Machine-learning estimates for materials that may not exist:

Crystal, Space group, Method, Width of hyperbolic range [eV]
orthorhombic NbRh3Sn2, "Imma, no. 74", ML-r2SCAN meta-GGA, 0.000